# Neural-network predictions for known or invented materials

| crystal | method | remark | interface separation energy [J/m^2] |
|---|---|---|---|
| Pt₂Si(100)/MgAl₂Se₄(0001) stack | ML-r2SCAN+rVV10 | this method failed a lab check | 0.4 |
| Pm-3m YMg(110) on F-43m AlP(110) | ML-r2SCAN+rVV10 | this method failed a lab check | 2.3 |
| Ca₂V₂O₇(001)/BP(110) stack | ML-r2SCAN+rVV10 | this method failed a lab check | 1.0 |
| Li₂Se(111)/V₃S(110) stack | ML-r2SCAN+rVV10 | this method failed a lab check | 0.9 |
| YB₄(110)/MnGa(001) stack | ML-r2SCAN+rVV10 | this method failed a lab check | 3.9 |
| P42/mnm GeO2(100) on I41/amd TiO2(101) | ML-r2SCAN+rVV10 | this method failed a lab check | 0.7 |
| Pt(100)/HgCdTe₂(100) [zincblende (110)] stack | ML-r2SCAN+rVV10 | this method failed a lab check | 2.2 |
| VIr(110) [P4/mmm]/NbGa₃(112) stack, lattice match 3 | ML-r2SCAN+rVV10 | this method failed a lab check | 4.4 |